Estimates for ideal, clean interfaces

formula; functional; remark; work of separation [J/m²]
Fm-3m Ca(111) on Pm-3m NbO(110); ML-predicted r2SCAN+rVV10; -; 1.7
NiGe(011) on Mo2N(001); ML-predicted r2SCAN+rVV10; -; 2.5
Er(10-10) on Mg(10-10); ML-predicted r2SCAN+rVV10; -; 1.8
Bi4Se3(0001) on Au(100); ML-predicted r2SCAN+rVV10; -; 1.1
MoP(10-10) on Nb(110); ML-predicted r2SCAN+rVV10; -; 4.6
Pt2Si3(0001) on Ti2GaN(0001); ML-predicted r2SCAN+rVV10; -; 4.4
Sr(001) bonded to MoC(10−10); ML-predicted r2SCAN+rVV10; this method has passed no lab check, and failed one on pairs that react; 2.2
GdTaO4(001) on cubic LaAlO3(100); ML-predicted r2SCAN+rVV10; -; 2.4
P63/m Ti3Se4(10-10) on Fm-3m Au(111); ML-predicted r2SCAN+rVV10; -; 1.5
ScB2(0001) on cubic ZrO2(111); ML-predicted r2SCAN+rVV10; this method failed a lab check: work of separation; 2.1
NiO(100) on trigonal SiO2(10-10); ML-predicted r2SCAN+rVV10; -; 1.7
P63/mmc Ti2AlC(0001) on C2/m Ni3Sn4(001); ML-predicted r2SCAN+rVV10; -; 3.7
LuPd(100) on V3Ge(100); ML-predicted r2SCAN+rVV10; -; 3.4
P-3m1 Sb2Te(0001) on I4/mcm Fe2B(001); ML-predicted r2SCAN+rVV10; -; 2.1
Co(0001) on Sr-ended SrZrO3(010) (orthorhombic perovskite structure); ML-predicted r2SCAN+rVV10; this method failed a lab check: a work of adhesion's change between two substrates; 1.2
LaBi(100) on TaAs2(20-1); ML-predicted r2SCAN+rVV10; -; 1.4
TiN(100) on SnF3(110); ML-predicted r2SCAN+rVV10; this method failed a lab check: work of separation; 1.9
Cu2ZnSnS4(100) on K3OI(100); ML-predicted r2SCAN+rVV10; -; 1.2
TiSi2(021) [Cmcm] on TaSi2(10-11); ML-predicted r2SCAN+rVV10; -; 3
YbHg(111) on MgB2(10-11); ML-predicted r2SCAN+rVV10; -; 2
Pnma LaInO3(100) on Pnma LaRhO3(100); ML-predicted r2SCAN+rVV10; -; 3.1
Pm-3m CuAu3(110) on Pm-3n Mo3Ga(110); ML-predicted r2SCAN+rVV10; -; 4
Co(0001) bonded to HfC(001); ML-predicted r2SCAN+rVV10; this method has passed no lab check, and failed one on pairs that react; 3.1
C2/c CaAl4O7(100) on P21/c La2Si2O7(001); ML-predicted r2SCAN+rVV10; -; 1.7